# Surrogate-model predictions (not simulated directly)

ML-r²SCAN+rVV10 with HSE06 band edges predicts that NiAl(110)/spinel-type ZnAl2O4(001) has an electron barrier of 2.34 eV.